ML estimates for materials that may not exist (not simulated directly).

CsCe₂As₃O₁₂ (No. 15) by ML-DFT (r2SCAN) -> birefringence 0.108